Surrogate-model predictions

Task: estimate the estimated HSE06 result for Al on C's site next to B on Si's site in 4H-SiC (remark: shallow levels aren't counted).
Answer: 0/-1 ionization level above the VBM 1.54 eV